Source of all values: a machine-learned model estimating the named method's output, not calculations or measurements. Some random noise has been added.

This section concerns the Pt_i defect at an interface site in the W/Si(110) stack (remark: an idealized interface), whose segregation energy (dopant energy at the best interface site minus that inside the semiconductor) in ML-DFT-r2SCAN is -2.4 eV.
Estimated interfacial dopant segregation energy for an interface between PtSn$_4$ and Si(110) containing Sn substituting for Si (remark: an idealized interface) (ML-DFT-r2SCAN): -0.97 eV.
ML-DFT-r2SCAN predicts the best-site segregation energy (interface minus semiconductor interior) for an interstitial Ti atom at the interface that Si(110) forms with ErSb (remark: an idealized interface) to be -1.5 eV.
ML-DFT-r2SCAN puts the segregation energy (negative when the best interface site is more stable than a site inside the semiconductor) for Hf$_2$Ga$_3$ on Ge(111) with S on the Ge sublattice at the interface (remark: an idealized interface) at -3.0 eV.
This section concerns Pd(001) on RuO$_2$(110) with B at 0.54 monolayer coverage trapped beneath the film (remark: this method has passed no lab check, and failed one on pairs that react), whose work of separation (relaxed, with the impurity staying on whichever surface gives the lower energy) in ML-r²SCAN+rVV10 is 2.3 J m⁻².
In ML-DFT-HSE06, the pairing energy (energy cost of separating the pair) for neutral pair from neutral constituents associated with the Pt_i–Be_Si pair in 3C-SiC (F-43m) is 5.7 eV.
The ML-r²SCAN+rVV10 functional places the relaxed work of separation (impurity left on the energetically preferred surface) for Ag(111) deposited over S at a dose of 8.2e14 cm^-2 on Zr-ended ZrB$_2$(0001) (remark: this method has passed no lab check, and failed one on pairs that react) at 0.90 J m⁻².
The ML-DFT-r2SCAN interfacial segregation energy for interstitial vanadium in the interfacial region of BaGe$_6$/Si(001) (remark: an idealized interface) is -1.7 eV.
For a system consisting of the Cr$_3$Ge/Ge(111) heterointerface hosting an extra Al atom between lattice sites (remark: an idealized interface), the ML-DFT-r2SCAN dopant segregation energy (best interface site relative to the semiconductor interior, negative if the interface is preferred) is about -3.2 eV.
When Cu(111) bonded to RuO$_2$(110) with 2.6 atoms/nm² of Si in between (remark: not checked against measurements) is treated with ML-DFT-r2SCAN, the relaxed separation work is 1.76 J m⁻².
